Surrogate-model predictions

{"compound": "ZrO2", "space_group": "P21/c", "system": "Fe_Zr + V_Zr complex in the 0 charge state, monoclinic", "method": "ML-HSE06", "migration barrier [eV]": 2.82}
{"compound": "wurtzite GaN", "space_group": "P63mc", "system": "Y at a site normally held by Ga adjacent to the N monovacancy", "method": "ML-predicted HSE06", "association energy for Y_Ga(0) + v_N(+1) → Y_Ga–v_N(+1) [eV]": 0.46}
{"compound": "monoclinic HfO2", "system": "S_O-Ni_i pair", "method": "ML-HSE06", "binding energy in the neutral charge state [eV]": 0.65}
{"compound": "anatase TiO2", "system": "Se on O's site next to Si on Ti's site", "method": "ML-predicted HSE06", "remark": "shallow levels aren't counted", "ε(+6/+4) referenced to the valence band edge [eV]": 1.38}
{"compound": "Cu2O", "space_group": "Pn-3m", "system": "Nb on the Cu sublattice and the Cu monovacancy on neighbouring sites", "method": "estimated HSE06", "Fermi-level-dependent binding energy at the valence band's top [eV]": 1.16}
{"compound": "WSe2", "space_group": "P63/mmc", "system": "interstitial Ta, q = +3, bulk 2H", "method": "ML-predicted r2SCAN", "energy barrier for diffusion (excluding formation) [eV]": 1.68}
{"compound": "SnO", "space_group": "P4/nmm", "system": "Sb migration by the interstitial mechanism, tetragonal, charge +3", "method": "ML-estimated r2SCAN", "migration barrier [eV]": 1.04}
{"compound": "cubic Y2O3", "space_group": "Ia-3", "system": "C substituting for O adjacent to the Ca-on-Y substitution", "method": "ML-predicted HSE06", "complex binding energy, C_O(+1) + Ca_Y(-1) → C_O–Ca_Y(0) [eV]": 0.7}
{"compound": "4H-SiC", "system": "interstitial iron paired with a nitrogen atom at an interstitial site", "method": "estimated HSE06", "neutral complex dissociation energy [eV]": 1.96}
{"compound": "β-Ga2O3", "system": "nearest-neighbor pair of Sb at a Ga site and Al in place of one Ga atom", "method": "ML-HSE06", "binding energy associated with Al_Ga(0) + Sb_Ga(+2) → Al_Ga–Sb_Ga(+2) [eV]": 0.03}
{"compound": "hexagonal La2O3", "system": "Fe_La-H_i complex", "method": "ML-predicted HSE06", "binding energy of the pair in charge state -2 [eV]": 0.44}
{"compound": "rutile SnO2", "system": "complex of zinc replacing a tin atom and zirconium substituting for tin", "method": "surrogate HSE06", "remark": "shallow levels aren't counted", "0/-1 level relative to the VBM [eV]": 1}
{"compound": "silicon", "system": "Sb on Si's site next to interstitial Co", "method": "ML-predicted HSE06", "remark": "shallow levels aren't counted", "transition level above valence band (+2/+1) [eV]": 0.74}
{"compound": "bixbyite In2O3", "space_group": "Ia-3", "system": "complex of W in place of one In atom and substitutional Y on the In sublattice", "method": "estimated HSE06", "binding energy associated with W_In(+3) + Y_In(0) → W_In–Y_In(+3) [eV]": 0.1}
{"compound": "zinc-blende GaSb", "system": "yttrium substituting for gallium next to a vacancy on the gallium site", "method": "estimated HSE06", "remark": "shallow levels aren't counted", "transition level above valence band (-2/-3) [eV]": 0.44}
{"compound": "α-quartz SiO2", "system": "Na_i-Na_i pair", "method": "ML-predicted HSE06", "remark": "shallow levels aren't counted", "ε(+2/0) − E_V [eV]": 5.13}
{"compound": "α-Al2O3", "system": "substitutional Zr on the Al sublattice beside Mo in place of one Al atom", "method": "surrogate HSE06", "remark": "shallow levels aren't counted", "ε(+1/0) referenced to the valence band edge [eV]": 5.29}
{"compound": "crystalline InGaZnO4, with Ga and Zn ordered in rows", "system": "As on In's site next to F on O's site", "method": "ML-predicted HSE06", "binding energy (positive if they attract) (between neutral defects) [eV]": 0.39}
{"compound": "zircon (ZrSiO4)", "system": "Cu_Zr-Cu_i pair", "method": "ML-estimated HSE06", "energy released by the reaction Cu_Zr(-2) + Cu_i(+1) → Cu_Zr–Cu_i(-1) [eV]": 2.5}
{"compound": "wurtzite AlN", "system": "nearest-neighbour configuration of Re occupying one Al site and the Y-on-Al substitution", "method": "estimated HSE06", "binding energy (positive if they attract) (Re_Al(+2) + Y_Al(0) → Re_Al–Y_Al(+2)) [eV]": 0.15}
{"compound": "HfZrO4", "space_group": "Pc", "system": "beryllium atom occupying a hafnium site beside substitutional boron on the zirconium sublattice, an ordered alloy", "method": "surrogate HSE06", "charge-neutral pair binding energy [eV]": 1.42}
{"compound": "CaF2", "space_group": "Fm-3m", "system": "complex of Be at a site normally held by Ca and Ti at a site normally held by Ca at nearest-neighbour separation", "method": "surrogate HSE06", "remark": "shallow levels aren't counted", "energy of the +2/+1 transition above the valence band top [eV]": 4.38}
{"compound": "GeO2", "system": "Bi(i)(+3), α-quartz", "method": "estimated r2SCAN", "migration energy [eV]": 0.99}
{"compound": "zinc-blende AlAs", "system": "vacancy-assisted La on Al sites (with V_Al) in charge state -3", "method": "surrogate r2SCAN", "migration enthalpy [eV]": 2.34}
{"compound": "C", "space_group": "Fd-3m", "system": "Bi replacing a C atom next to a C atom at an interstitial site", "method": "ML-predicted HSE06", "remark": "shallow levels aren't counted", "transition level above valence band (0/-1) [eV]": 3.54}
{"compound": "zinc-blende GaP", "system": "complex of the Ba-on-Ga substitution and one Be atom in place of a host Ga atom at nearest-neighbour separation", "method": "surrogate HSE06", "neutral-state association energy [eV]": 1.19}
{"compound": "bulk hexagonal BN", "system": "complex of fluorine on the nitrogen site and substitutional fluorine on the nitrogen sublattice", "method": "ML-HSE06", "pair binding energy at total charge +2 [eV]": 0.55}
{"compound": "GaAs", "system": "Te_int^-2, zinc-blende", "method": "ML-estimated HSE06", "migration energy [eV]": 1.07}
{"compound": "ZnSe", "system": "Fe_Zn–V_Zn complex, q = -3, zinc-blende", "method": "estimated r2SCAN", "migration energy [eV]": 1.26}
{"compound": "zinc-blende BAs", "system": "Nb at a B site beside a Cl atom occupying an As site", "method": "ML-estimated HSE06", "binding energy for Cl_As(0) + Nb_B(0) → Cl_As–Nb_B(0) [eV]": 1.27}
{"compound": "zircon-type HfSiO4", "system": "nearest-neighbour configuration of a single C atom replacing Hf and a single F atom replacing O", "method": "ML-estimated HSE06", "binding energy (positive if they attract) (C_Hf(0) + F_O(+1) → C_Hf–F_O(+1)) [eV]": 1.28}
{"compound": "beta-Si3N4", "system": "K substituting for Si as a nearest neighbour of the Ta-on-Si substitution", "method": "ML-estimated HSE06", "remark": "shallow levels aren't counted", "location of ε(0/-1) above the valence band edge [eV]": 2.02}